Learned estimates of DFT results.

We ran ML-r2SCAN on Sn2Rh15Al2 (space group R-3m) and found that its bulk-to-shear modulus ratio is 2.4. We ran ML-r2SCAN on tetragonal YPO<sub>4</sub> (space group I4<sub>1</sub>/a, no. 88) and found that its bulk-to-shear modulus ratio is 2.1. When orthorhombic TaV<sub>2</sub>Ni<sub>6</sub>Pt<sub>2</sub> (space group Cmce, no. 64) is calculated with ML-r2SCAN, the bulk-to-shear modulus ratio is 2.5. When triclinic Mn<sub>12</sub>H<sub>24</sub>Br<sub>2</sub>FeN<sub>24</sub>O<sub>6</sub> (space group P-1, no. 2) is calculated with ML-r2SCAN+rVV10, the bulk-to-shear modulus ratio is 2.0. We ran ML-r2SCAN+rVV10 on Ca2Sc2Sb2P (space group I4/mmm) and found that its bulk-to-shear modulus ratio is 1.7. We ran ML-r2SCAN+rVV10 on monoclinic AgPb<sub>2</sub>Cl<sub>5</sub> (space group P2<sub>1</sub>/c, no. 14) and found that its bulk-to-shear modulus ratio is 2.6. We ran ML-r2SCAN on monoclinic Mn<sub>3</sub>Nb<sub>5</sub>Cu<sub>8</sub>Pd<sub>18</sub>W<sub>5</sub> (space group C2, no. 5) and found that its bulk-to-shear modulus ratio is 2.6. When EuPtAs (space group I41md) is calculated with ML-r2SCAN, the bulk-to-shear modulus ratio is 2.6. When tetragonal ClAlSi (space group P4/nmm, no. 129) is calculated with ML-r2SCAN, the bulk-to-shear modulus ratio is 1.6. When BaSm7Cu8Sb8 (space group I-4) is calculated with ML-r2SCAN, the bulk-to-shear modulus ratio is 1.7. We ran ML-r2SCAN on BaY2Al2Zn3 (space group P63/mmc) and found that its bulk-to-shear modulus ratio is 1.5. We ran ML-r2SCAN on tetragonal Nb<sub>3</sub>Pt<sub>4</sub>RhS<sub>11</sub> (space group P4mm, no. 99) and found that its bulk-to-shear modulus ratio is 2.5. When La2Mg3Ni2Hf (space group Cm) is calculated with ML-r2SCAN, the bulk-to-shear modulus ratio is 2.1. We ran ML-r2SCAN on Hf2Ga2N (space group Pmmn) and found that its bulk-to-shear modulus ratio is 1.8. When CaLaRh4Sn2 (space group P-6m2) is calculated with ML-r2SCAN, the bulk-to-shear modulus ratio is 2.3. When monoclinic Sc<sub>4</sub>TiO<sub>8</sub> (space group C2/m, no. 12) is calculated with ML-r2SCAN, the bulk-to-shear modulus ratio is 2.1. When Mg2Cu3Ge (space group P63/mmc) is calculated with ML-r2SCAN, the bulk-to-shear modulus ratio is 1.6. We ran ML-r2SCAN+U on tetragonal SrFeAtO<sub>6</sub> (space group P4<sub>2</sub>nm, no. 102) and found that its bulk-to-shear modulus ratio is 2.4. When rhombohedral Mg<sub>6</sub>ZrCo<sub>3</sub>Sn<sub>2</sub>Mo<sub>3</sub>O<sub>24</sub> (space group R-3, no. 148) is calculated with ML-r2SCAN+U, the bulk-to-shear modulus ratio is 2.1. When hexagonal AlInSi<sub>36</sub>As<sub>12</sub> (space group P6/mmm, no. 191) is calculated with ML-r2SCAN, the bulk-to-shear modulus ratio is 1.6. We ran ML-r2SCAN on trigonal Sr<sub>4</sub>MgAl<sub>3</sub>GaCu<sub>4</sub> (space group P3m1, no. 156) and found that its bulk-to-shear modulus ratio is 1.9. We ran ML-r2SCAN+rVV10 on monoclinic La<sub>2</sub>Y<sub>9</sub>ScTe<sub>18</sub> (space group P2<sub>1</sub>, no. 4) and found that its bulk-to-shear modulus ratio is 2.0. When rhombohedral Sr<sub>6</sub>Ti<sub>3</sub>MnZn<sub>2</sub>Te<sub>4</sub>O<sub>24</sub> (space group R3, no. 146) is calculated with ML-r2SCAN+U, the bulk-to-shear modulus ratio is 2.3. We ran ML-r2SCAN on orthorhombic Ti<sub>2</sub>NbMo (space group Pmmm, no. 47) and found that its bulk-to-shear modulus ratio is 5.0.